Surrogate-model predictions

Task: estimate the ML-estimated HSE06 result for a vacancy of O next to interstitial Ni in rutile GeO2 (space group P42/mnm).
Answer: binding energy (positive if they attract) (v_O(0) + Ni_i(+1) → v_O–Ni_i(+1)) 1.34 eV

Task: estimate the ML-HSE06 result for Au interstitial migration in rhombohedral LiO3Ta (space group No. 161) (3+ charge state).
Answer: migration barrier 2.22 eV

Task: estimate the ML-predicted HSE06 result for the complex formed by Se at the O position and Zn at the Al position in theta-Al2O3 (space group No. 12).
Answer: binding energy (positive if they attract) (between neutral defects) 1.69 eV

Q: What does ML-estimated HSE06 give for the complex formed by Hf at the Si position and S at the O position in alpha-quartz O2Si (space group No. 154) (remark: shallow levels aren't counted)?
A: The transition level above valence band (0/-2) is 7.26 eV.

Task: estimate the ML-HSE06 result for the complex formed by a Si-on-C antisite and an interstitial Cu atom in 4H-CSi.
Answer: binding energy (positive if they attract) (Fermi level at the valence band's top) 0.2 eV

Task: estimate the ML-r2SCAN result for diffusion of the Ga_C-V_C complex in diamond-cubic C (space group No. 227) (1- charge state).
Answer: migration barrier 8.93 eV

Task: estimate the surrogate HSE06 result for interstitial Fe next to interstitial K in diamond-cubic Ge (space group Fd-3m) (remark: shallow levels aren't counted).
Answer: transition level above valence band (+2/+1) 0.21 eV

Task: estimate the estimated HSE06 result for interstitial N next to interstitial Si in Si2N2O (space group Cmc21) (remark: shallow levels aren't counted).
Answer: transition level above valence band (+2/+1) 0.3 eV

Q: What does ML-estimated HSE06 give for the complex formed by Ge at the Ga position and a vacancy on the Ga sublattice in GaP?
A: The binding energy (positive if they attract) (Ge_Ga(+1) + v_Ga(-2) → Ge_Ga–v_Ga(-1)) is 0.82 eV.

Task: estimate the surrogate HSE06 result for the complex formed by Sc at the Zr position and a native O interstitial in ordered Hf0.5Zr0.5O2 (space group No. 7) (ordered arrangement of the alloy atoms) (remark: shallow levels aren't counted).
Answer: transition level below conduction band (+2/+1) 4.95 eV

Task: estimate the ML-predicted HSE06 result for the complex formed by an interstitial C atom and a native O interstitial in bixbyite In2O3 (space group No. 206).
Answer: binding energy (positive if they attract) (C_i(+4) + O_i(0) → C_i–O_i(+4)) 0.74 eV

Q: What does ML-estimated HSE06 give for the complex formed by La at the Zr position and Mg at the Zr position in O4SiZr (space group No. 141) (remark: shallow levels aren't counted)?
A: The transition level above valence band (-2/-3) is 1.56 eV.

Q: What does estimated r2SCAN give for As interstitial migration in fluorite-type CaF2 (space group No. 225) (5+ charge state)?
A: The migration barrier is 2.66 eV.

Task: estimate the estimated HSE06 result for O on As's site next to Se on As's site in zinc-blende GaAs (space group F-43m).
Answer: binding energy (positive if they attract) (O_As(-1) + Se_As(+1) → O_As–Se_As(0)) 0.71 eV

Task: estimate the ML-estimated HSE06 result for Hf on Mo's site next to Zr on Mo's site in 2H-MoS2 (space group P63/mmc).
Answer: binding energy (positive if they attract) (Hf_Mo(-1) + Zr_Mo(-2) → Hf_Mo–Zr_Mo(-3)) -0.72 eV

Q: What does estimated HSE06 give for interstitial Ni next to interstitial O in BN (space group F-43m)?
A: The binding energy (positive if they attract) (Ni_i(0) + O_i(-2) → Ni_i–O_i(-2)) is 1.17 eV.

Task: estimate the ML-HSE06 result for the complex formed by an interstitial Be atom and an interstitial H atom in m-HfO2.
Answer: binding energy (positive if they attract) (between neutral defects) 2.22 eV

Task: estimate the ML-estimated HSE06 result for the complex formed by Cl at the O position and P at the O position in monoclinic O2Zr (space group No. 14) (remark: shallow levels aren't counted).
Answer: transition level below conduction band (+8/+6) 3.98 eV

Q: What does ML-HSE06 give for In migration by the interstitial mechanism in SnO (space group P4/nmm) (tetragonal, charge +1)?
A: The migration barrier is 0.74 eV.

Q: What does surrogate r2SCAN give for As interstitial migration in bixbyite O3Sc2 (space group No. 206) (5+ charge state)?
A: The migration barrier is 2.31 eV.

Task: estimate the surrogate HSE06 result for Pt interstitial migration in TeZn (neutral charge state).
Answer: migration barrier 0.65 eV

Task: estimate the ML-HSE06 result for the complex formed by Zr at the Ga position and an interstitial Cu atom in beta-Ga2O3 (space group No. 12).
Answer: binding energy (positive if they attract) (between neutral defects) 0.92 eV

Q: What does ML-predicted HSE06 give for the complex formed by Al at the Si position and Fe at the Si position in zircon-type HfO4Si (remark: shallow levels aren't counted)?
A: The transition level below conduction band (-1/-2) is 5.05 eV.

Q: What does estimated HSE06 give for the complex formed by C at the O position and Mg at the Sn position in tetragonal rutile O2Sn?
A: The binding energy (positive if they attract) (C_O(+4) + Mg_Sn(-2) → C_O–Mg_Sn(+2)) is 4.53 eV.